Estimates, from a fitted model

Columns: ML-estimated linear thermal expansivity [10⁻⁶/K]; ML-estimated thermal conductivity [W/(m K)]; ML-estimated energy of formation [eV/atom]; ML-estimated compression modulus [GPa]; ML-estimated indentation hardness [GPa]
Sr3.17Ba3.83Co6O18 | 12.6, 1.56, -2.10, 110, 7.2
Ba4HCl7 | 27.6, 1.27, -2.71, 32, 0.9
F7SbSn | 23.9, 1.24, -2.43, 19, 1.8
NbFeSbMo2 | 8.0, 12.8, -0.17, 180, 6.5
GdAl1.2Ta0.8 | 9.9, 12.2, -0.35, 90, 5.0
Br2AuGa | 29.0, 1.04, -0.65, 16, 0.66
Sr2LaTaS6 (C2/m) | 12.6, 0.87, -1.98, 65, 2.6
K3PdCl5 | 43.5, 1.19, -1.74, 15, 0.77
Gd3AlC0.25N0.75 (Pm-3m) | 10.3, 2.92, -0.83, 77, 5.6
CoSrS2 (I-42d) | 13.5, 2.03, -1.38, 55, 2.6
CuMnTe2 | 9.9, 9.5, -0.32, 42, 1.4
KSn3F7 | 27.3, 0.85, -2.47, 19, 1.3
ZnTeO4 | 7.3, 10.7, -1.38, 160, 7.4
SnSb6Y10 | 12.7, 3.29, -1.14, 69, 4.1
Cs2AlCuF7 | 19.4, 1.29, -3.11, 33, 3.5
Mg2Ta (P6/mmm) | 12.2, 18.9, 0.10, 80, 3.1